- intermetallic BaAu$_{2}$Al$_{2}$ [#15]: ML-r2SCAN meta-GGA cohesion energy 3.91 eV atom⁻¹
- KCaGdCl$_{6}$ (potassium calcium gadolinium chloride) [#163]: ML-r2SCAN+rVV10 cohesion energy 4.33 eV atom⁻¹
- Hf$_{4}$C$_{3}$ (hafnium carbide) [#166]: ML-r2SCAN meta-GGA cohesion energy 7.84 eV atom⁻¹
- YTiN2 [R-3m]: ML-r2SCAN+rVV10 cohesion energy 6.63 eV atom⁻¹
- intermetallic Ca$_{4}$Mg$_{5}$ [#139]: ML-r2SCAN meta-GGA cohesion energy 1.93 eV atom⁻¹
- intermetallic TiAu$_{4}$Ga [#12]: ML-r2SCAN meta-GGA cohesion energy 3.86 eV atom⁻¹
- BiLa$_{5}$Te$_{4}$ (bismuth lanthanum telluride) [#87]: ML-r2SCAN+rVV10 cohesion energy 5.11 eV atom⁻¹
- intermetallic Ni$_{4}$PdZn$_{5}$ [#123]: ML-r2SCAN meta-GGA cohesion energy 3.31 eV atom⁻¹
- intermetallic Li$_{11}$CoGa$_{4}$ [#215]: ML-r2SCAN meta-GGA cohesion energy 2.25 eV atom⁻¹
- BaIrAl4 [Cmcm]: ML-r2SCAN meta-GGA cohesion energy 4.38 eV atom⁻¹
- intermetallic LaGaIr [#12]: ML-r2SCAN meta-GGA cohesion energy 5.52 eV atom⁻¹
- LaCr$_{3}$Si$_{2}$B$_{5}$ [#121]: ML-r2SCAN meta-GGA cohesion energy 5.32 eV atom⁻¹
- ordered In$_{0.5}$Al$_{0.5}$Zn$_{7}$ [#38]: ML-r2SCAN meta-GGA cohesion energy 1.67 eV atom⁻¹
- Cs$_{2}$CaMgMn$_{2}$Sb$_{4}$ [#132]: ML-r2SCAN meta-GGA cohesion energy 2.79 eV atom⁻¹
- intermetallic Co$_{15}$Fe$_{2}$Mg [#129]: ML-r2SCAN meta-GGA cohesion energy 4.55 eV atom⁻¹
- Na6FP2Te3 [C2/m]: ML-r2SCAN+rVV10 cohesion energy 2.94 eV atom⁻¹
- La2Sc2Ir5Os2 [Fm-3m]: ML-r2SCAN meta-GGA cohesion energy 6.72 eV atom⁻¹
- Gd$_{3}$SnAs$_{3}$Se$_{6}$ [#129]: ML-r2SCAN+rVV10 cohesion energy 4.49 eV atom⁻¹
- intermetallic ZrTi$_{14}$Ga$_{6}$Co$_{12}$ [#160]: ML-r2SCAN meta-GGA cohesion energy 4.81 eV atom⁻¹
- intermetallic Sr$_{9}$Cu$_{4}$Ru$_{2}$Pt$_{12}$ [#12]: ML-r2SCAN meta-GGA cohesion energy 4.81 eV atom⁻¹
- intermetallic La$_{3}$Ir$_{2}$Ga$_{3}$ [#63]: ML-r2SCAN meta-GGA cohesion energy 5.12 eV atom⁻¹
- FBTe$_{2}$ [#122]: ML-r2SCAN+rVV10 cohesion energy 3.77 eV atom⁻¹
- LaNb$_{2}$Zn$_{2}$B (lanthanum niobium zinc boride) [#123]: ML-r2SCAN meta-GGA cohesion energy 4.65 eV atom⁻¹
- AsO2 [P1]: ML-r2SCAN+rVV10 cohesion energy 4.13 eV atom⁻¹